Within ML-r2SCAN meta-GGA, La₂MnSe(101̄0) (P6₃/mmc) is found to have a work function Φ of 2.76 eV.

RbAu₄Sb₄ (P4₂/nmc) was studied in ML-HSE06 hybrid DFT, where its estimated band-gap energy equals 0.00 eV.

single-layer h-BN/Ru(0001) was studied in ML-r2SCAN+rVV10, where its ideal work of separation (unrelaxed) equals 0.46 J m⁻².

Within ML-r2SCAN meta-GGA, the amorphous Al₂O₃–crystalline Zr₃Hf interface (remark: a learned potential made the glass) is found to have a work of separation W_sep without relaxation of 3.99 J m⁻².